Estimates, from a fitted model

Columns: ML-estimated elastic constant C12 [GPa]; ML-estimated bulk modulus [gigapascals]; ML-estimated total thermal conductivity [W/m·K]; ML-estimated mean atomic volume [Å³/atom]; ML-estimated Young modulus [GPa]
Mn2.92Mg0.08Si is 126 150 5.3 12.18 211
Sc1.5Fe0.5O3 (Ia-3, No. 206) is 128 192 9 11.46 216
Ti0.08Zr0.92C0.94 is 102 220 27 13.11 397
TeCl2 is 10.5 14.9 1.2 29.7 21.1
F1.59Co6.41 is 114 148 31 11.27 161
CS (P63/mmc, No. 194) is 3.54 4.09 7.7 23.2 8.1
Nb0.98Mn2.02 is 29.7 178 8 13.59 238
HoTiEuBaO6 is 86 144 2.7 13.56 200